| crystal | symmetry | system | method | remark | result |
|---|---|---|---|---|---|
| Cu$_3$H$_2$O$_3$F$_6$ | C2/c | - | ML-r²SCAN | - | ε$_{elec}$ from r2SCAN 3.45 |
| Np$_7$In$_7$PbO$_{30}$ | P$\bar{1}$ | O vacancy | ML-r2SCAN with HSE06 band edges | further charges may be stable | charge-state transition level (0/−) referenced to the VBM 2.31 eV |
| TiSiO$_4$ | F$\bar{4}$3m | interstitial H atom | ML-HSE06 | further charges may be stable | charge-state transition level (0/−) referenced to the VBM 5.00 eV |
| AlGePd3S2 | P63/m | - | ML-r²SCAN | - | ω$_p$ 2.76 eV |